# ML estimates for materials that may not exist (not simulated directly)

compound & symmetry & case & functional & result \\
\hline
NiP2O6 (nickel(II) metaphosphate) & C2/c, no. 15 & at 300 K & ML-r²SCAN+U & isotopically pure lattice thermal conductivity 6 W/m·K \\
CdTeBiAs & Cc, no. 9 & at 300 K & ML-r²SCAN+rVV10 & isotopically pure lattice thermal conductivity 1.4 W/m·K \\
Nd2In4Ru2PbO18 & P31m, no. 157 & at 300 K & ML-r²SCAN & isotopically pure lattice thermal conductivity 2.1 W/m·K \\
P6S5O10 & P-3, no. 147 & at 300 K & ML-r²SCAN+rVV10 & isotopically pure lattice thermal conductivity 1.4 W/m·K \\
Ni2BiRh3F16 & Imm2, no. 44 & at 300 K & ML-r²SCAN+U & isotopically pure lattice thermal conductivity 2.6 W/m·K \\
Ca3Ga2N4 & C2/c, no. 15 & - & ML-r²SCAN & Tr(κL)/3 of the isotopically pure material at 300 K (BTE, r2SCAN functional) 5 W/m·K \\
Sr4PBr2N & R-3m & at 300 K & ML-r²SCAN & isotopically pure lattice thermal conductivity 2.0 W/m·K \\
Ac2O2(CN2) & Cmce, no. 64 & at 300 K & ML-r²SCAN & isotopically pure lattice thermal conductivity 5 W/m·K \\